Estimates, from a fitted model

Columns: ML-estimated polycrystalline shear modulus [GPa]; ML-estimated mean atomic volume [Å³]
LiCdF<sub>3</sub>, 29.7 11.72
Tl6Pb2Se5, 12.6 29.5
CrCuNi, 71 11.85
Cs<sub>6</sub>La<sub>2</sub>B<sub>2</sub>O<sub>9</sub>, 16.5 20.8
Mn<sub>3</sub>N, 90 10.94
Os<sub>0.88</sub>Ni<sub>0.12</sub>, 230 13.70
TmMn<sub>2</sub>, 53 17.17
Ho<sub>0.95</sub>Y<sub>0.05</sub>, 26.3 31.1
SmH2C2N3, 23.1 11.41
Y<sub>2</sub>NbTaO<sub>8</sub>, 73 12.28
YAgO2, 33.6 16.37
Na<sub>3</sub>Gd<sub>3</sub>Pd<sub>2</sub>F<sub>16</sub>, 24.9 13.75
Sm<sub>2</sub>MnZnO<sub>6</sub>, 69 11.43
Ba6Li23, 4.71 31.1
Pt0.7Cu0.3, 76 14.14
TbY<sub>2</sub>Au, 20.5 27.9
O<sub>9</sub>Si<sub>2</sub>Sr<sub>5</sub>, 49.7 14.18
K2Li3GaO4, 34.1 12.56
LaFeC2, 70 13.96
Zr<sub>2.4</sub>Ni<sub>2</sub>Sn<sub>0.6</sub>, 53 17.54
calcium ferrite-type strontium scandate, 84 12.62
TmNdO<sub>3</sub>, 76 14.35
CaGeP<sub>2</sub> (I-42d), 23.4 22.4
SrMn<sub>2</sub>B<sub>2</sub>, 61 15.16